# Surrogate-model predictions for materials that may not exist (not simulated directly)

[ML-DFT-r2SCAN] O-terminated diamond(001) covered by VIr: interfacial energy = -2.8 J/m2
[ML-DFT-r2SCAN] CdS(0001) covered by YCu₂: interfacial energy = -1.9 J/m2